Predictions of a model fitted to DFT for known or invented materials

At the ML-DFT-r2SCAN level, Y$_3$Ir$_2$Zn (space group P4/mmm) shows a predicted energy band gap of 0.00 eV.
At the ML-r2SCAN+rVV10 level, La$_4$In$_2$AsN$_5$ (space group C2/c) shows a predicted energy band gap of 1.26 eV.
According to ML-DFT-r2SCAN, Ti$_5$Cu$_2$Bi (space group I4/mmm) has a predicted energy band gap of 0.00 eV.
At the ML-DFT-r2SCAN level, CaPt2ZnGa (space group I-4m2) shows a predicted energy band gap of 0.00 eV.
At the ML-r2SCAN+D4 level, Ca3P2 (space group C2/m) shows a predicted energy band gap of 1.66 eV.
According to ML-DFT-r2SCAN, Sc$_3$FeCo$_2$Sn$_4$ (space group P2/m) has a predicted energy band gap of 0.00 eV.
At the ML-DFT-r2SCAN level, Co$_4$Ni$_7$Rh (space group P-1) shows a predicted energy band gap of 0.00 eV.
According to ML-DFT-r2SCAN, Nb$_3$VRu$_2$ (space group Cmmm) has a predicted energy band gap of 0.00 eV.